Estimates from a network trained on simulations for possibly hypothetical materials

Calculations on V2In2C (space group P-3m1, no. 164) with ML-r2SCAN yield an ε_1 at 633 nm of 2.